Predictions of a model fitted to DFT for real and hypothetical materials (not simulated directly)

We ran ML-r2SCAN+rVV10 on Cr2Tm3Li15Te9S6 (P21/c, No. 14) and found that its bulk modulus B is 40.0 GPa. When Ca2Sr2P3 (C2/m, No. 12) is calculated with ML-r2SCAN+rVV10, the bulk modulus B is 45.5 GPa. When PdSn6In6Ba2 (R3m, No. 160) is calculated with ML-r2SCAN+rVV10, the bulk modulus B is 44.2 GPa. We ran ML-DFT-r2SCAN on Ni10MgLa (Pmmm, No. 47) and found that its bulk modulus B is 151 GPa.